According to ML-r2SCAN+rVV10, BaLiPS$_{4}$ (P4$_{2}$/mnm, #136) has a hole mass of 1.34 m_e. According to ML-DFT (r2SCAN), TaVSn2Ir4 (P2/m) has a modulus of elasticity in shear of 93 GPa. At the ML-DFT (r2SCAN) level, amorphous SiO$_{2}$/HfO$_{2}$ with a mixed-oxide dipole layer (50% Dy, 50% Gd, 3.6×10¹⁴ cations/cm²) (remark: a learned potential made the glass; this method failed a lab check; the HfO2 is largely crystalline) shows a shift in threshold voltage of -0.416 V. According to ML-DFT (r2SCAN), the GaLu$_{3}$Mg$_{2}$O$_{12}$Ti$_{2}$ (112) surface (I4$_{1}$/acd, #142) has an ionization potential (IP) of 5.79 eV.